Learned estimates of DFT results (not simulated directly)

Crystal; Space group; Functional; Remark; Result
Rh5Y3O12; I212121; ML-r2SCAN, with HSE06's ε∞; -; εs 13.0
amorphous aluminum tantalum scandium oxide (Al0.64Ta0.3Sc0.06O1.8); -; ML-hybrid DFT (HSE06); a learned potential made the glass; estimated bandgap energy with band tails included 5.05 eV
Rb2Ba3CdBi2Te2; P2/c; ML-hybrid DFT (HSE06); -; estimated electronic band gap 1.16 eV
bcc Ta (110) on top of orthorhombic InPO4 (112); -; ML-r2SCAN+rVV10; this method failed a lab check; separation work 2.81 J/m²
Ca4Sb2Te; R3; ML-r2SCAN+rVV10; -; effective mass (holes) 0.52 m_e
Sc3V2GaMo3O18; Cc; ML-DFT (r2SCAN); -; effective mass (holes) 17.6 m_e
film of W3La on a-Al2O3; -; ML-DFT (r2SCAN); "a learned potential made the glass; this method failed a lab check"; WF_eff 3.43 eV
fcc Pt (100) on top of hexagonal MoTe2 (0001); -; ML-r2SCAN+rVV10; this method failed a lab check; separation work 1.62 J/m²